Predictions of a model fitted to DFT

Ba4Al6O12Te (I-43m), N on O's site by an ML model of the study of a defect (r²SCAN, against HSE06's band edges) (remark: further charges may be stable) -> ΔE_f of the defect at midgap under optimal growth conditions for its formation 1.48 eV
AgInP4Si2 (I-4, No. 82), O incorporated on the Si sublattice (OSi) by an ML model of the study of a defect (r²SCAN, against HSE06's band edges) (remark: further charges may be stable) -> ΔE_f of the defect at midgap under optimal growth conditions for its formation 2.86 eV